These calculated values have been blurred a little, so none is exact.

The short answer is that the approximate DFT-r2SCAN transition level above valence band (0/-1) for the (Y_Al + N_i) complex in wurtzite AlN (P6_3mc, No. 186) is about 2.0 eV.
For the (Y_Al + V_Al) complex in corundum (Al2O3) (remark: Y_Al–v_Al(+2) can rearrange into a lower defect; the host may rearrange around Y_Al–v_Al(+2); Y_Al–v_Al(+1) can rearrange into a lower defect; the host may rearrange around Y_Al–v_Al(+1); Y_Al–v_Al can rearrange into a lower defect), the approximate DFT-HSE06 transition level below conduction band (+2/+1) is 6.85 eV.
The value we adopt for the approximate DFT-HSE06 metastable transition level below conduction band (0/-1) of the (C_N + Si_B) complex in h-BN (P6_3/mmc, No. 194) is about 0.4 eV.
In the case of the (Ga_In + Si_In) complex in bixbyite In2O3, the binding energy (positive if they attract) (between neutral defects) from approximate DFT-HSE06 is about -0.3 eV.
Density functional theory with approximate HSE06 + SOC puts the shift of the electron barrier for the As-doped a-Ti0.50Si0.50/Si contact (wide-cell sample 2, dopant on Si site 3 in plane 5, with 4 Si neighbors) at -0.25 eV.
As for the (C_O + Cu_i) complex in low quartz (SiO2), the transition level below conduction band (+1/0) with approximate DFT-HSE06 comes out at 4.78 eV.
Approximate DFT-HSE06 | a vacancy of O next to interstitial H in θ-Al2O3 (C2/m) | binding energy (positive if they attract) (between neutral defects) | about 1.6 eV
Our approximate r2SCAN (Ansatz, relaxing) estimate of the segregation energy per defect for the Σ13(320) GB of Mo (structure II, one S_Mo each at the loosely and tightly packed sites) is -2.64 eV.
In approximate r2SCAN (VASP, mesh ang: 24), the segregation energy per defect associated with a Σ3(111) grain boundary in cobalt with boron segregated to interstitial site 1, in a 9-fold cell is -0.08 eV.
Method: approximate r2SCAN with hybrid band edges; property: hole barrier; structure: amorphous Ho0.7Si0.3O1.41N0.16 on Ge (remark: a learned potential made the glass; this method failed its lab check; 4f levels left out); value: about 2.3 eV.
Question: For the (Si_Al + H_i) complex in alpha-Al2O3 (R-3c, No. 167), what is the binding energy (positive if they attract) (Si_Al(+1) + H_i(+1) → Si_Al–H_i(+2)) in approximate PBE0? Answer: about -0.2 eV.
